film of NaCl (110) on ZnTe (100) by ML-r2SCAN+rVV10 with HSE06 band edges -> valence offset (film less substrate) -3.7 eV